Machine-learning estimates for materials that may not exist (not simulated directly):

[ML-r²SCAN] Sc2AlB6 (P6/mmm, #191): first (lowest) plasmon energy = 20 eV
[ML-r²SCAN] Mg6Cu2Al (Immm, #71): first (lowest) plasmon energy = 12 eV